A fitted model's guesses for real and hypothetical materials:

ML-r2SCAN+rVV10 predicts that CaGe2N2 [R-3m] has an estimated energy gap of 1.42 eV.
ML-DFT (r2SCAN) predicts that LiPm47Dy16 [Cm] (remark: 4f levels left out) has an estimated energy gap of 0.00 eV.
ML-r2SCAN+U predicts that Li3TaSn3W7O22 [Cc] has a mh* of 5.4 m₀.
ML-DFT (r2SCAN) gives a LuAlF6(01-12) slab [R-3] a r²SCAN adsorption energy of H of 1.30 eV.
ML-DFT (r2SCAN) gives TiTaBO6 [P-42_1m] a bulk modulus K of 253 GPa.
ML-hybrid DFT (HSE06) predicts that pyrochlore Bi2Pt2O7 has an estimated energy gap of 1.96 eV.
ML-HSEsol predicts that AgAu4I3Br2 [C222_1] has a total (electronic + ionic) dielectric constant of 6.00.
ML-r2SCAN+rVV10 gives K2LaYbMg3BeAs5 [P-3] a me* of 0.74 m₀.